Properties predicted by machine learning for materials that may not exist:

According to ML-r2SCAN+rVV10, the (102) surface plane of Ca3InSb3 [Pnma, No. 62] (from the bulk band edges) has an ionization potential of 3.50 eV.

According to ML-r2SCAN+U, the (10-17) surface plane of Ni8O7(O2) [R-3m, No. 166] (from the bulk band edges) has an ionization potential of 5.41 eV.

At the ML-r2SCAN+rVV10 level, the (211) surface plane of KGdSe2 [Ima2, No. 46] (from the bulk band edges) shows an ionization potential of 4.88 eV.

At the ML-hybrid DFT (HSE06) level, the (31-2) surface plane of NaGeS2 [C2/c, No. 15] (from the bulk band edges) shows an ionization potential of 5.82 eV.

According to ML-DFT (r2SCAN), the (11-1) surface plane of LuVO4 (lutetium orthovanadate) [C2/c, No. 15] (from the bulk band edges) has an ionization potential of 6.28 eV.

According to ML-DFT (r2SCAN), the (01-12) surface plane of CaIr2As2 [P3_221, No. 154] (from the bulk band edges) has an ionization potential of 4.37 eV.

According to ML-r2SCAN+U, the (01-12) surface of Ba3NiSb2O9 [P-3m1] (from the bulk band edges) has an ionization potential of 5.59 eV.

According to ML-hybrid DFT (HSE06), the (10-10) surface plane of Mn2ZnW2SO12 [P6_3/mmc, No. 194] (from the bulk band edges) has an ionization potential of 7.49 eV.

According to ML-hybrid DFT (HSE06), the (10-14) surface plane of LiTaO3 (lithium tantalate) [R3c, No. 161] (from the bulk band edges) has an ionization potential of 9.11 eV.

At the ML-DFT (r2SCAN) level, the (001) surface plane of AcVO4 [P2_1/c, No. 14] (from the bulk band edges) shows an ionization potential of 7.55 eV.

At the ML-r2SCAN+rVV10 level, the (101) surface plane of Y4Ti3O12 [P1, No. 1] (from the bulk band edges) shows an ionization potential of 6.50 eV.

At the ML-DFT (r2SCAN) level, the (001) surface plane of Ti3Pt4Bi2Sb2 [I-42m, No. 121] (from the bulk band edges) shows an ionization potential of 4.49 eV.

According to ML-hybrid DFT (HSE06), the (010) surface of Ba2Zn3Se5 [Pca21] (from the bulk band edges) has an ionization potential of 5.72 eV.

At the ML-DFT (r2SCAN) level, the (10-14) surface plane of NaRhO2 [R-3m, No. 166] (from the bulk band edges) shows an ionization potential of 3.84 eV.

At the ML-hybrid DFT (HSE06) level, the (10-4) surface plane of Sr2GeP2 [P2_1/c, No. 14] (from the bulk band edges) shows an ionization potential of 3.59 eV.

According to ML-hybrid DFT (HSE06), the (01-12) surface of CuCaO2 [R-3m] (from the bulk band edges) has an ionization potential of 5.31 eV.